Estimates, from a fitted model

For each compound: ML-estimated band gap E_g [eV]; ML-estimated total thermal conductivity [W/(m K)]
CdAgPSe4 (space group Pna21, orthorhombic), 2.0, 0.65
LaGaZn2O5, 3.7, 3.96
Cd0.91Be0.09Te, 1.7, 2.02
YGaTeO5.96C0.04, 4.5, 5.8
KLi2Sb, 1.5, 2.96
Er0.75La0.25N5Si3, 4.7, 6.6
KCl0.9Br0.1, 8.0, 3.65
GeIn2Br3, 2.0, 0.54
K4Ca2Mg(SiN3)2, 3.2, 2.27
MnSbS2I, 1.7, 0.99
Zn0.15Hg0.85Te, 0.14, 0.89
Al0.6Cr0.4CuO2, 3.3, 4.72
KAg2SbS2.6Se0.4, 1.9, 0.285
Ag0.12Sb1.88S3, 1.6, 1.08
Y2Te3, 1.1, 1.69
Cs4V21S25, 0.39, 2.17
Er9Lu3Cd6Hg2S26, 2.3, 1.57
Ca0.17Cd0.83I2, 3.4, 0.53
Cs3YbP2O8, 3.9, 2.13
MnYSO, 1.8, 3.55
COS0.3Se0.7, 4.5, 3.15
Al0.66Ga0.34P, 2.4, 27.1
MgSi2HgAs4, 1.5, 2.55
TiSO, 1.2, 4.63